Neither calculated nor measured, every value below is a machine-learned model's estimate of what the named method would find. Some random noise has been added.

Entry for an interface holding 0.78 ML of sulfur between Ni(001) and HfO$_{2}$(001) (baddeleyite type) (remark: this method failed a lab check: a work of adhesion's change between two substrates): estimated r²SCAN+rVV10 work of separation (relaxed separated slabs minus the joined interface, per unit area, with the impurity on its preferred side) = about 0.5 J m⁻².
For reference, the estimated r2SCAN meta-GGA interfacial dopant segregation energy for one aluminum atom in an interstitial position at the interface between LaSi and Ge(001) (remark: an idealized interface) is about -3.64 eV.
[estimated r2SCAN meta-GGA] The interfacial segregation energy for molybdenum at an interstitial site in the interfacial region of Ru$_{2}$Si/SiGe(110) (remark: an idealized interface) is about -1.7 eV.
Applied to Si on Mo's site next to interstitial Na in 2H-MoS2 (P63/mmc), estimated HSE06 hybrid DFT gives the binding energy (positive if they attract) (between neutral defects) as 0.9 eV.
The estimated HSE06 hybrid DFT binding energy of the complex (neutral pair from neutral constituents, energy released on pairing) for the Zr–Fe complex (Zr_i–Fe_Ge) in zinc-blende SiGe (compositionally ordered alloy) is 2.6 eV.
Note that the estimated r2SCAN meta-GGA work of separation after relaxation for Ti-terminated 211 MAX-structured Ti$_{2}$AlN(0001) covered first with a sheet density of 9.0e14 sulfur atoms per cm² and then with Bi(0001) (remark: not checked against measurements) is about 0.2 J m⁻².
Estimated solute segregation energy (energy with the dopant at its preferred interface site less that with it in the semiconductor) for a substitutional nitrogen atom at the junction of Ga and Si(001) (remark: an idealized interface) (estimated r2SCAN meta-GGA): -1.8 eV.
Turning to scheelite-structured BaWO$_{4}$(001) covered first with hydrogen at 4.8 atoms per nm² and then with In(101) (remark: this method failed a lab check: a work of adhesion's change between two substrates), the estimated r²SCAN+rVV10 relaxed interfacial work of separation amounts to 0.4 J m⁻².
Note that the estimated HSE06 hybrid DFT binding energy (positive if they attract) (between neutral defects) for the Y–H complex (Y(Zn)–Hᵢ) in zinc-blende ZnSe (F4̄3m, no. 216) is 1.2 eV.
Checked the estimated HSE06 hybrid DFT association energy (positive if bound) for neutral defects for interstitial zinc paired with interstitial hafnium in quartz (SiO$_2$) (P3$_2$21, trigonal) and got 1.2 eV.
The E_b (positive if bound) for neutral defects for substitutional calcium complexed with substitutional bismuth in Si, according to estimated HSE06 hybrid DFT, is 2.14 eV.
Next is Se on N's site next to interstitial N in BN (F-43m), where estimated HSE06 hybrid DFT puts the E<sub>b</sub> (neutral defects, isolated defects minus complex) at 3.0 eV.
Within estimated HSE06 hybrid DFT, the binding energy (neutral pair relative to its separate neutral parts, positive if bound) for a single iron adatom captured by the Se vacancy in monolayer MoSe$_{2}$ comes to 2.5 eV.
Turning to an interface between Zn and Si(001) containing one magnesium atom in place of a host Si atom (remark: an idealized interface), the estimated r2SCAN meta-GGA interfacial segregation energy amounts to -2.8 eV.
For the ZrGe/Ge(111) interface with zinc on the Ge sublattice (remark: an idealized interface), the minimum segregation energy (interface minus semiconductor interior, at the most favourable site) expected from estimated r2SCAN meta-GGA is -0.8 eV.
Using estimated r2SCAN meta-GGA, we find that the interfacial work of separation for the Rh(111)/Sr-terminated orthorhombic perovskite-structured SrHfO$_{3}$(101) stack with a sheet density of 9.0e14 boron atoms per cm² between the layers (remark: not checked against measurements) is about 2.6 J m⁻².
If you need the relaxed work of separation for the Al(001)/C40-structured TaSi$_{2}$(0001) boundary decorated with 7.1e14 atoms/cm² of sulfur (remark: not checked against measurements), estimated r2SCAN meta-GGA gives 0.9 J m⁻².
Estimated segregation energy (final minus initial energy as the dopant leaves the semiconductor interior for the best interface site) for an extra molybdenum atom between lattice sites where Nb$_{3}$Ga$_{2}$ meets Si(110) (remark: an idealized interface) (estimated r2SCAN meta-GGA): -2.8 eV.
